Estimated by a model fitted to DFT

At the ML-HSE level, a Mn–vacancy defect pair (Mnᵢ–V_Ge) in diamond-cubic germanium [Fd3̄m] (remark: shallow levels aren't counted) shows a charge-state transition level (-/0) referenced to the VBM of 0.11 eV.
At the ML-HSE level, Sn on C's site next to interstitial Cu in C [Fd-3m] shows an E_bind (energy released on pairing) for neutral pair from neutral constituents of 0.05 eV.
At the estimated r²SCAN level, diffusion of the Ta_Pt-V_Pt complex in fcc platinum shows a migration barrier of 1.49 eV.
According to ML-HSE, a Ti–Lu defect pair (Ti_Hf–Lu_Hf) in HfO₂ (hafnia) [Pca2₁] (remark: shallow levels aren't counted) has a charge-state transition level (0/+) under the CBM of 5.52 eV.
According to estimated HSE, a Li–Si defect pair (Liᵢ–Si_C) in 4H-silicon carbide (remark: shallow levels aren't counted) has a charge-state transition level (-/+) under the CBM of 0.12 eV.
According to estimated HSE, a Mn–Ge defect pair (Mnᵢ–Ge_Ga) in wurtzite gallium nitride [P6₃mc] (remark: shallow levels aren't counted) has a charge-state transition level (3+/4+) referenced to the VBM of 0.05 eV.
According to ML-estimated HSE, a Co–Mg defect pair (Coᵢ–Mg_Al) in alpha-aluminum oxide (remark: shallow levels aren't counted) has a charge-state transition level (+/2+) referenced to the VBM of 1.47 eV.
At the surrogate HSE level, an O–B defect pair (O_P–B_In) in zinc-blende indium phosphide shows an E_bind (energy released on pairing) for neutral pair from neutral constituents of 0.36 eV.
At the ML-predicted r²SCAN level, diffusion of interstitial Se in rutile titanium dioxide (charge state +2) shows a migration barrier of 1.05 eV.
At the surrogate HSE level, I on N's site next to Sn on Al's site in wurtzite AlN [P63mc] (remark: shallow levels aren't counted) shows a charge-state transition level (-/0) referenced to the VBM of 4.9 eV.
According to ML-estimated HSE, an O–Sc defect pair (Oᵢ–Sc_Si) in α-quartz silica (remark: shallow levels aren't counted) has a charge-state transition level (+/2+) referenced to the VBM of 0.44 eV.
At the ML-HSE level, a Nb–Cu defect pair (Nb_Mo–Cu_Mo) in 2H-molybdenum disulphide (remark: shallow levels aren't counted) shows a charge-state transition level (-/0) referenced to the VBM of 0.21 eV.
At the ML-HSE level, a vacancy–Sc defect pair (V_O–Sc_Si) in zircon-type hafnium silicate (remark: shallow levels aren't counted) shows a charge-state transition level (-/0) referenced to the VBM of 4.22 eV.
At the surrogate HSE level, F on As's site next to Ga on B's site in cubic BAs [F-43m] shows an E_bind (energy released on pairing) for Fermi energy at the conduction band edge of 1.4 eV.
At the ML-estimated HSE level, a Zr–K defect pair (Zr_La–K_La) in A-type lanthana shows an E_bind (energy released on pairing) for K_La²⁻ + Zr_La⁻ ⇌ (K_La–Zr_La)³⁻ of 0.08 eV.
According to estimated HSE, a Si–Ga defect pair (Si_O–Ga_Y) in cubic yttria [Ia3̄] has an E_bind (energy released on pairing) for neutral pair from neutral constituents of 1.98 eV.
At the ML-HSE level, a Cr–Br defect pair (Crᵢ–Br_Si) in zinc-blende SiGe [F4̄3m] (ordered alloy) shows an E_bind (energy released on pairing) for Br_Si⁰ + Crᵢ⁺ ⇌ (Br_Si–Crᵢ)⁺ of 1 eV.
According to estimated r²SCAN, Sb migration by the interstitial mechanism in ZrO2 [P42/nmc] (tetragonal, charge +5) has a migration barrier of 2.97 eV.
At the ML-predicted HSE level, a Na–Cu defect pair (Naᵢ–Cuᵢ) in zircon (ZrSiO₄) shows an E_bind (energy released on pairing) for neutral pair from neutral constituents of 2.01 eV.
At the ML-HSE level, Cd on W's site next to interstitial F in 2H-WS2 [P63/mmc] (remark: shallow levels aren't counted) shows a charge-state transition level (-/0) referenced to the VBM of 0.08 eV.
At the estimated HSE level, a Co–S defect pair (Coᵢ–S_Te) in ZnTe (zinc telluride) [F4̄3m] shows an E_bind (energy released on pairing) for S_Te⁰ + Coᵢ⁺ ⇌ (S_Te–Coᵢ)⁺ of 0.19 eV.
According to surrogate HSE, a Fe–N defect pair (Feᵢ–N_Si) in c-silicon has an E_bind (energy released on pairing) for N_Si⁰ + Feᵢ⁰ ⇌ (N_Si–Feᵢ)⁰ of 1.31 eV.
At the estimated HSE level, a Fe–Li defect pair (Feᵢ–Li_Hf) in HfZrO₄ (HZO) [Pc] (ordered alloy) shows an E_bind (energy released on pairing) for Fermi energy at the conduction band edge of 0.06 eV.
According to surrogate HSE, a vacancy–Se defect pair (V_As–Se_As) in cubic gallium arsenide has an E_bind (energy released on pairing) for neutral pair from neutral constituents of 1.3 eV.
At the estimated HSE level, Na on In's site next to interstitial Cl in bixbyite In2O3 [Ia-3] shows an E_bind (energy released on pairing) for Na_In²⁻ + Clᵢ⁺ ⇌ (Na_In–Clᵢ)⁻ of 1.48 eV.
According to estimated HSE, a Si–Nb defect pair (Si_La–Nb_Al) in rhombohedral LAO [R3̄c] (remark: shallow levels aren't counted) has a charge-state transition level (2+/3+) under the CBM of 1.54 eV.
According to ML-estimated r²SCAN, diffusion of interstitial P in rock-salt magnesium oxide (charge state +5) has a migration barrier of 3.44 eV.
At the ML-estimated HSE level, a Ti–Sc defect pair (Ti_Ga–Sc_Ga) in β-gallium(III) oxide shows an E_bind (energy released on pairing) for Sc_Ga⁰ + Ti_Ga⁺ ⇌ (Sc_Ga–Ti_Ga)⁺ of 0.11 eV.
According to ML-estimated HSE, Mg on Sr's site next to Zn on Sr's site in tetragonal SrTiO3 [I4/mcm] has an E_bind (energy released on pairing) for Mg_Sr⁰ + Zn_Sr²⁻ ⇌ (Mg_Sr–Zn_Sr)²⁻ of 0.04 eV.
At the surrogate HSE level, a N–Ge defect pair (N_Se–Ge_W) in 2H-tungsten diselenide [P6₃/mmc] (remark: shallow levels aren't counted) shows a charge-state transition level (2-/-) referenced to the VBM of 0.8 eV.
At the estimated HSE level, a Na–Cl defect pair (Naᵢ–Cl_P) in cubic gallium phosphide shows an E_bind (energy released on pairing) for Cl_P⁰ + Naᵢ⁺ ⇌ (Cl_P–Naᵢ)⁺ of 0.25 eV.